compound	method	remark	ΔE<sub>v</sub> (first layer relative to the second layer) [eV]
In<sub>0.0625</sub>Ga<sub>0.9375</sub>N<sub>0.875</sub>Sb<sub>0.125</sub>–In<sub>0.625</sub>Ga<sub>0.375</sub>As heterointerface on InP(001)	ML-HSE06 + spin-orbit coupling	this method failed a lab check	-0.3